All results below come from a machine-learned surrogate that estimates what the named method would give; none is a calculation or measurement. Some random noise has been added.

Note on Na on Y's site next to interstitial Na in cubic Y2O3 (Ia-3): complex binding energy for neutral pair from neutral constituents (positive if bound) with estimated HSE is about 5.63 eV.
What does estimated HSE give for the pair stabilization energy (energy saved by combining two neutral defects into a neutral complex) of an adsorbed Ru atom next to W substituting for Te in 1L MoTe₂? about 1.66 eV.
The pairing energy (positive if bound) for neutral pair from neutral constituents for the As-F pair (As_Ge–F_i) in α-quartz GeO2, according to estimated HSE, is 4.28 eV.
For substitutional B at the buried interface of Li-covered SiGe(001) (remark: an idealized interface), estimated r²SCAN gives the interfacial dopant segregation energy as -1.1 eV.
Within the estimated r2SCAN+rVV10 approximation, the work of adhesion (energy per area to part the interface into relaxed surfaces, leaving the impurity where the energy is lower) for a film of Al(111) on MoO₂(010) with 12.4 atoms/nm² of F at the interface (remark: this method has passed no lab check, and failed one on pairs that react) takes the value 2.6 J m-2.
The estimated r2SCAN+rVV10 result for the relaxed separation energy per unit area of a film of Sb(0001) on C54-structured TiSi₂(001) with 5.1 atoms of O per square nanometre at the interface (remark: this method has passed no lab check, and failed one on pairs that react) is about 0.72 J m-2.
The entry for one W atom in an interstitial position at the interface of MoSi₂ on Ge(111) (remark: an idealized interface) records the estimated r²SCAN interfacial segregation energy (energy at the preferred interface site, taking the semiconductor interior as zero) as -3.6 eV.
When a pair made of Se at a substitutional site and the vanadium interstitial in diamond cubic Si (Fd-3m) is treated with estimated HSE, the pair binding energy for neutral defects (isolated defects minus complex) is 0.9 eV.
This section concerns the Cu(111)/Cu₂O(111) boundary decorated with an amount of O equivalent to 2/3 ML (remark: not checked against measurements), whose relaxed separation energy per unit area in estimated r²SCAN is about 1.4 J m-2.
With exchange and correlation described by estimated HSE, the association energy (neutral pair from neutral constituents, positive if bound) for the Pt–Ti complex (Pt(i)–Ti(Si)) in sinoite (Si2N2O) is 1.70 eV.
Q: What is the estimated HSE neutral complex binding energy for a pair of adjacent defects in 1L MoSe₂ comprising one S atom adsorbed on the sheet and one Br atom in place of a host Se atom? A: 2.7 eV.
Turning to Y_N-P_O in N2OSi2 (#36), the estimated HSE E_bind (positive means attraction) for neutral defects amounts to 2.5 eV.
The estimated HSE value of the pairing energy for neutral defects (positive means attraction) for Ga on Si's site next to Sr on Si's site in diamond cubic Si (Fd-3m) is 0.77 eV.
For Ag(111) on VN(001) with Cl at an areal density of 3.6 nm^-2 trapped beneath the film (remark: not checked against measurements), the relaxed separation work (lower of the values for leaving the impurity on the film or on the substrate) expected from estimated r²SCAN is about 0.4 J m-2.
What does estimated r²SCAN give for the interfacial segregation energy (energy at the preferred interface site, taking the semiconductor interior as zero) of P at a site normally held by Si sitting between the amorphous SnO₂ film and the Si(001) surface (remark: an idealized interface; a learned potential made the glass)? -0.69 eV.
Turning to the SNV cluster in diamond-cubic Ge (Fd-3m), the estimated HSE total neutral-cluster binding energy amounts to 4.02 eV.
With the estimated HSE functional, the defect-pair binding energy (all species neutral, positive for attraction) for a pair of adjacent defects in 1L MoSe₂ comprising S at a site normally held by Se and vanadium on the Mo sublattice works out to 0.19 eV.
In estimated HSE, the pair binding energy (neutral defects, > 0 is attractive) associated with an interstitial Al atom complexed with Se at the O position in tetragonal O₃SrTi is 0.2 eV.
